BaCuScTe2Se [Cmcm], Tm-on-Ba substitution / ML-DD-RSH-CAM (remark: further charges may be stable; 4f levels left out) / transition level above valence band (+1/0) 1.16 eV
SrLaAsSe [R3m], Y on Sr's site / ML-r²SCAN+rVV10 with HSE06 band edges (remark: further charges may be stable) / transition level above valence band (+1/0) 1.31 eV
zinc-blende magnesium telluride, Nd-on-Te substitution / ML-r²SCAN+rVV10 with HSE06 band edges (remark: further charges may be stable; 4f levels left out) / transition level above valence band (+1/0) 1.94 eV
Cu2CdGeTeSe3 [Cm], Mg-on-Cu substitution / ML-HSE06 (remark: further charges may be stable) / transition level above valence band (+1/0) 0.77 eV